Machine-learning estimates (not calculations)

ML-DFT (r2SCAN) predicts that LaY3Zn3InO8 (P63/mmc) has a daylight through a 10 nm film of 82 %.
ML-r2SCAN+rVV10 and r2SCAN gives Ba2LuInSe5 (Cmc2_1, no. 36) a largest longitudinal d of 4 pC/N.
ML-DFT (r2SCAN) gives Ca5Te3S14 (Cmce, no. 64) an electron mass (along c) of 0.7 m_e.
ML-r2SCAN + spin-orbit coupling predicts that Rb2PbCaCl6 (Fm-3m, no. 225) has a valence spin splitting of 0.0 meV.